Estimates, from a fitted model

For each compound: ML-estimated bandgap [eV]; ML-estimated Debye θ [K]; ML-estimated thermal conductivity [W/mK]; ML-estimated volume per atom [Å³]; ML-estimated compression modulus [GPa]
MoSe1.79Pt0.21 (P63/mmc): 0.51, 271, 3.49, 19.69, 88
NiCs4As2S8: 1.75, 162, 0.74, 31.3, 17.7
neodymium iridium sulfide Nd2Ir2S7 (Fd-3m, #227): 1.12, 317, 3.47, 19.33, 108
Ge0.05Sn0.95Sb2Te4: 0.34, 167, 0.69, 31.8, 31.9
Cd0.6Zn0.4CO3: 5.03, 431, 2.71, 10.63, 106
Be3K2H2S3Cl4O12: 7.38, 333, 1.62, 15.12, 22.9
KBi0.97La0.03P4O12: 4.63, 387, 1.78, 13.68, 47.7
copper lead sulfide CuPb2S5: 0.95, 196, 1.01, 22.8, 39.9
Cs3Sb0.78Bi1.22Cl9: 2.83, 148, 0.303, 33.5, 15.1
Hf5Nd3N9O: 1.94, 433, 3.19, 13.48, 184
As3EuZn3: 0.95, 265, 2.23, 21.8, 57
Sb0.05S0.95: 2.43, 182, 1.43, 26.6, 10.6
Sn2CdNiCu4S8: 1.20, 273, 1.69, 20.1, 71
Pm6LaP4HO21: 6.48, 449, 1.90, 12.61, 131
Cu2ZnSnS0.3Se3.7: 1.04, 252, 2.62, 22.8, 63
K0.25Cs0.75H4C3N3O4: 4.83, 261, 1.36, 11.78, 17.3